These calculated values have been blurred a little, so none is exact

Calculations on the H_i defect in the first coordination shell of a single O vacancy in alpha-quartz SiO2 [P3221] with approximate HSE06 (remark: v_O–H_i(+3) is lower with its parts further apart; v_O–H_i(+3) may not be converged) yield a fixed-charge binding energy (q = +3) of -1.46 eV.

Calculations on substitutional antimony on the germanium sublattice beside a P_Ge substitution in germanium with approximate HSE06 yield an energy released by the reaction P_Ge(+1) + Sb_Ge(+1) → P_Ge–Sb_Ge(+2) of -0.33 eV.

Calculations on the 1NN complex of substitutional Mg on the Zn site with one O atom in an interstitial position in crystalline InGaZnO4, with Ga and Zn ordered in rows with approximate HSE06 yield a binding energy of the complex formed via Mg_Zn(0) + O_i(+1) → Mg_Zn–O_i(+1) of 0.2 eV.

Calculations on Sc on Zr's site next to interstitial H in m-ZrO2 with approximate HSE06 yield a binding energy of the -2 complex of -0.26 eV.

With approximate HSE06, we obtain for the W_Hf substitutional defect in the first coordination shell of a single S atom replacing O in monoclinic HfO2 [P21/c] (remark: a level of S_O–W_Hf may be missing) a stabilization energy of the pair in S_O(0) + W_Hf(+1) → S_O–W_Hf(+1) of 0.79 eV.

Calculations on a single Al atom replacing Si immediately neighbouring the B_C substitutional defect in 3C-SiC [F-43m] with approximate HSE06 yield a binding energy (positive if they attract) (Al_Si(-1) + B_C(0) → Al_Si–B_C(-1)) of 0.62 eV.

With approximate HSE06, we obtain for F on O's site next to a vacancy of O in β-Ga2O3 a binding energy, neutral complex from neutral partners of 0.2 eV.

With approximate HSE06, we obtain for the B-on-Ga substitution in the first coordination shell of a single Si atom replacing Ga in zinc-blende GaAs a binding energy when E_F lies at mid-gap of 0.2 eV.

With approximate HSE06, we obtain for C on Ga's site next to Sn on Ga's site in wurtzite GaN [P63mc] a binding energy of the complex formed via C_Ga(+1) + Sn_Ga(+1) + 2 e⁻ → C_Ga–Sn_Ga(0) of 2.37 eV.

With approximate HSE06, we obtain for C at a site normally held by P directly beside O on the P sublattice in zinc-blende InP [F-43m] a neutral-state association energy of 1.25 eV.

Calculations on La on Hf's site next to Y on Hf's site in hafnon, HfSiO4 with approximate HSE06 yield a pair binding energy for a Fermi level at mid-gap of -0.51 eV.

Calculations on a complex of Si on the La site and a vacancy on the La site in hexagonal La2O3 with approximate HSE06 (remark: the host may rearrange around Si_La–v_La(+1); Si_La–v_La can rearrange into a lower defect; the host may rearrange around v_La(0)) yield a pair binding energy at total charge +1 of 1.01 eV.

With approximate HSE06, we obtain for a fluorine atom occupying a sulfur site beside fluorine in place of one sulfur atom in bulk 2H-MoS2 a binding energy (Fermi level at mid-gap) of 0.28 eV.

Calculations on Al on Zr's site next to Ta on Hf's site in HfZrO4 [Pc] (an ordered alloy) with approximate HSE06 (remark: some electrons of Al_Zr–Ta_Hf(-5) may be the host's own; Al_Zr–Ta_Hf(-5) may not be converged; some electrons of Ta_Hf(-4) may be the host's own) yield a binding energy when E_F lies at the conduction band's bottom of -0.34 eV.

Calculations on fluorine in place of one oxygen atom paired with substitutional nitrogen on the oxygen sublattice in wurtzite ZnO with approximate HSE06 yield an association energy for F_O(+1) + N_O(0) → F_O–N_O(+1) of 0.15 eV.

With approximate HSE06, we obtain for Ga on Al's site next to a vacancy of O in theta-Al2O3 [C2/m] (remark: Ga_Al–v_O(+2) has rearranged away from the named sites) a binding energy of the pair in charge state +2 of -0.09 eV.

Calculations on a complex of a missing copper atom and the copper vacancy in cuprite Cu2O with approximate HSE06 (remark: the host may rearrange around v_Cu(0)) yield a complex binding energy, v_Cu(0) + v_Cu(0) → v_Cu–v_Cu(0) of 0.05 eV.

With approximate HSE06, we obtain for O on N's site next to a vacancy of N in wurtzite AlN a charge-conserving binding energy for O_N(+1) + v_N(+1) → O_N–v_N(+2) of -0.71 eV.

Calculations on Al on the B sublattice immediately neighbouring C at a site normally held by B in bulk hexagonal BN with approximate HSE06 yield a defect-pair binding energy for Al_B(0) + C_B(0) → Al_B–C_B(0) of -0.02 eV.

Calculations on substitutional F on the O site paired with a vacant Zr site at nearest-neighbour distance in zircon, ZrSiO4 with approximate HSE06 (remark: v_Zr(-4) may not be converged) yield a binding energy when E_F lies at mid-gap of 2.18 eV.

With approximate HSE06, we obtain for the nearest-neighbour pair of a vacant Si site and a single H interstitial in sinoite (Si2N2O) (remark: v_Si–H_i(-3) may not be converged; the host may rearrange around v_Si(-2); v_Si can rearrange into a lower defect) a defect-pair binding energy for v_Si(-2) + H_i(-1) → v_Si–H_i(-3) of 4.57 eV.

Calculations on one S atom in place of a host Si atom paired with an empty Si lattice site at nearest-neighbour distance in diamond cubic Si [Fd-3m] with approximate HSE06 yield a binding energy (positive if they attract) (Fermi level at the valence band's top) of 1.88 eV.

With approximate HSE06, we obtain for the S_C-Sn_C complex in diamond (remark: S_C–Sn_C(0) has rearranged away from the named sites; the host may rearrange around S_C–Sn_C(0); S_C–Sn_C(0) may not be converged) a binding energy, neutral complex from neutral partners of 0.26 eV.

Calculations on substitutional C on the N sublattice paired with a P atom occupying a Si site in β-Si3N4 [P63/m] with approximate HSE06 yield a charge-conserving binding energy for C_N(-1) + P_Si(-1) → C_N–P_Si(-2) of -0.44 eV.

With approximate HSE06, we obtain for C on As's site next to a vacancy of B in zinc-blende BAs a binding energy when E_F lies at the conduction band's bottom of -0.54 eV.

Calculations on the V_Sc defect adjacent to the Mg-on-Sc substitution in cubic Sc2O3 [Ia-3] with approximate HSE06 (remark: Mg_Sc–v_Sc(-4) may not be converged) yield a binding energy of the pair in charge state -4 of -0.68 eV.